{"compound": "MgZn2P2", "space_group": "P-4m2", "system": "neutral Zn vacancy, Zn-rich", "method": "ML-r2SCAN+rVV10", "formation energy [eV]": 1.7}
{"compound": "AlMg2NaO4", "space_group": "R-3m", "system": "V_O^{×}, μ_O at the O-rich limit", "method": "ML-HSE06", "formation energy [eV]": 7.0}
{"compound": "LaCaSrKTe4", "space_group": "R3m", "system": "V_Te^{×}, μ_Te at the Te-rich limit", "method": "ML-r2SCAN+rVV10", "formation energy [eV]": 4.4}
{"compound": "Tl2GeTe3O12", "space_group": "R-3m", "system": "V_Te^{×}, μ_Te at the Te-rich limit", "method": "ML-r2SCAN", "formation energy [eV]": 8.7}
{"compound": "Sn3AgTe4", "space_group": "Pm-3m", "system": "V_Te^{×}, μ_Te at the Te-rich limit", "method": "ML-r2SCAN+rVV10", "formation energy [eV]": 1.4}
{"compound": "La6Cd23P", "space_group": "Fm-3m", "system": "neutral La vacancy, La-rich", "method": "ML-r2SCAN", "formation energy [eV]": 3.1}
{"compound": "C12H16OSe2", "space_group": "P-1", "system": "neutral O vacancy, O-rich", "method": "ML-r2SCAN+rVV10", "formation energy [eV]": 2.7}
{"compound": "RhGa", "space_group": "P4/mmm", "system": "V_Rh^{×}, μ_Rh at the Rh-rich limit", "method": "ML-r2SCAN", "formation energy [eV]": 1.0}